formula & symmetry & method & static dielectric constant ε0 \\
\hline
K3PdH5 & P4/mbm & ML-r2SCAN & 8.1 \\